Surrogate-model predictions for materials that may not exist (not simulated directly):

With ML-r²SCAN+rVV10 shifted to the HSE06 gap, we obtain for Ti3Ir4Pt6Se6O18 (F222) a refractive index n (λ = 589 nm) of 3.44. With an ML model of an independent-particle absorption spectrum (r²SCAN, shifted to HSE06's gap), we obtain for AgHg2InTe4 (I-4) a refractive index n (λ = 589 nm) of 3.65. With ML-r²SCAN shifted to the HSE06 gap + spin-orbit coupling, we obtain for BiTeCl (Pnma) a refractive index n (λ = 589 nm) of 4.16. With ML-r²SCAN shifted to the HSE06 gap, we obtain for Cs3GaF6 (P21/c) a refractive index n (λ = 589 nm) of 1.49. Calculations on Zr3Cd6Si12Hg3O37 (P21/m) with ML-r²SCAN shifted to the HSE06 gap yield a refractive index n (λ = 589 nm) of 1.87. Calculations on NaGeNbO5 (P21/c) with ML-r²SCAN+rVV10 shifted to the HSE06 gap yield a refractive index n (λ = 589 nm) of 1.96. Calculations on Li2V2TeS3 (P3m1) with ML-r²SCAN shifted to the HSE06 gap yield a refractive index n (λ = 589 nm) of 3.14. With ML-r²SCAN+rVV10 shifted to the HSE06 gap, we obtain for LaPaSe4 (C2/m) a refractive index n (λ = 589 nm) of 3.12. With ML-r²SCAN shifted to the HSE06 gap, we obtain for Na4Be3(PO4)3Br (P-43n) a refractive index n (λ = 589 nm) of 1.54. Calculations on Ba2Sr(HPO4)2(H2PO4)2 (P21/c) with ML-r²SCAN shifted to the HSE06 gap yield a refractive index n (λ = 589 nm) of 1.61. Calculations on Cs2Rb3KTa2O8 (R3) with ML-r²SCAN shifted to the HSE06 gap yield a refractive index n (λ = 589 nm) of 1.70. Calculations on CrP2O6 (Pmna) with ML-r²SCAN shifted to the HSE06 gap yield a refractive index n (λ = 589 nm) of 1.63.